Approximate values: calculated results with some random noise added.

The solute energy within In₀.₅Al₀.₅As referenced to that within InP for Fe in place of Al or In at the interface of In0.5Al0.5As on InP(001) (1.43×10¹⁴ per cm²), according to approximate r2SCAN, is about 0.1 eV.
The hole barrier from RuIn₃ into Sc₄C₃ that approximate r2SCAN+rVV10 with HSE06 band edges assigns to P42/mnm RuIn3(100) on I-43d Sc4C3(100) is -0.49 eV.
Note on Be diffusing interstitially in ZrO₂ (zirconium(IV) oxide) (P2₁/c, monoclinic, charge state +2): barrier to migration in the [0 0 1] direction with approximate HSE06 is 0.80 eV.
At the approximate r2SCAN level, the ε(1+/1-) − E_v for the Sr(Hf)–C(O) center in m-hafnium(IV) oxide (remark: the host may rearrange around C_O–Sr_Hf(+1)) is about 2.3 eV.
If you need the electron barrier from AlGaAs₂ into Ga₀.₆Hf₀.₄O₁.₇ for amorphous Ga0.6Hf0.4O1.7 on AlGaAs2 (remark: a learned potential made the glass; this method failed its lab check), approximate r2SCAN with hybrid band edges gives 0.4 eV.
The approximate HSE06 + SOC data give the electron barrier from In₀.₂₅Ga₀.₇₅P into GaAs₀.₃₁₂₅P₀.₆₈₇₅ for the InₓGa₁₋ₓP (x = 0.25)/GaAs₁₋ₓPₓ (x = 0.6875) heterojunction (substrate: GaAs(110)) as 0.0 eV.
The approximate r2SCAN+rVV10 with HSE06 band edges number for the hole barrier from PtSeS into WTeS of a bilayer with WTeS on top of PtSeS (remark: this method failed a lab check: barrier for holes) is -1.15 eV.
As for the v(O)–Si(Hf) center in monoclinic hafnium(IV) oxide (P2₁/c), the E_bind for Fermi level at the host's own trapped hole's level (> 0 is attractive) with approximate HSE06 comes out at about 0.82 eV.
